Predictions of a model fitted to DFT:

[ML-r²SCAN+rVV10] Ag2SnHgTe2Se2 (I-42m): electronic DOS at the Fermi energy = 0.0079 per eV per atom
[ML-DFT (r2SCAN)] Au₂Cu₂Ca₅ (Cmce): electronic DOS at the Fermi energy = 0.549 per eV per atom
[ML-DFT (r2SCAN)] Y3RuRh2 (Cmmm): electronic DOS at the Fermi energy = 0.372 per eV per atom
[ML-DFT (r2SCAN)] TiBi₃B₈Rh₂₀ (P3̄1m): electronic DOS at the Fermi energy = 0.571 per eV per atom
[ML-DFT (r2SCAN)] ZrPd4Zn2Si (P4/mmm): electronic DOS at the Fermi energy = 0.441 per eV per atom
[ML-DFT (r2SCAN)] La₁₅Ga₃Ge₂Pd₁₅ (I4mm): electronic DOS at the Fermi energy = 0.558 per eV per atom
[ML-DFT (r2SCAN)] Fe₃Al₃Mn₁₀GeB₂₁ (P3m1): electronic DOS at the Fermi energy = 0.243 per eV per atom
[ML-DFT (r2SCAN)] ZnAu₂Sc₆ (Immm): electronic DOS at the Fermi energy = 0.85 per eV per atom
[ML-DFT (r2SCAN)] Ga₃Ti₁₂Mg₅C₂₀ (P6̄m2): electronic DOS at the Fermi energy = 0.200 per eV per atom
[ML-r²SCAN+U] MnV₂P₃O₁₂ (C2/c): electronic DOS at the Fermi energy = 0.230 per eV per atom
[ML-DFT (r2SCAN)] Sc2AlC (P63/mmc): electronic DOS at the Fermi energy = 0.436 per eV per atom
[ML-DFT (r2SCAN)] TaZnGeSbAu₄ (C2/m): electronic DOS at the Fermi energy = 0.379 per eV per atom
[ML-DFT (r2SCAN)] BiZn₂Ba₆ (Immm): electronic DOS at the Fermi energy = 0.661 per eV per atom
[ML-DFT (r2SCAN)] Pd₃In₂Y₃ (Cmcm): electronic DOS at the Fermi energy = 0.598 per eV per atom
[ML-DFT (r2SCAN)] La4PtPd (P21/m): electronic DOS at the Fermi energy = 1.01 per eV per atom
[ML-DFT (r2SCAN)] SeZr4Co5 (P4/mmm): electronic DOS at the Fermi energy = 0.411 per eV per atom
[ML-DFT (r2SCAN)] Sc4Zn2O (I4/mmm): electronic DOS at the Fermi energy = 0.253 per eV per atom
[ML-DFT (r2SCAN)] In₃Pt₂La₃ (P6̄2m): electronic DOS at the Fermi energy = 0.669 per eV per atom
[ML-DFT (r2SCAN)] Pb4Co6F19 (I23): electronic DOS at the Fermi energy = 0.257 per eV per atom
[ML-DFT (r2SCAN)] Al₆CuMg₁₀ (P3̄1m): electronic DOS at the Fermi energy = 0.357 per eV per atom
[ML-DFT (r2SCAN)] FeCrY₂Si₂C (Cm): electronic DOS at the Fermi energy = 0.368 per eV per atom
[ML-DFT (r2SCAN)] HoPd₆Co₂ (Fmmm): electronic DOS at the Fermi energy = 0.522 per eV per atom
[ML-DFT (r2SCAN)] Ir₄Au₃MgCa₂ (P4̄m2): electronic DOS at the Fermi energy = 0.582 per eV per atom
[ML-r²SCAN+rVV10] SnSrCN (P2/c): electronic DOS at the Fermi energy = 0.176 per eV per atom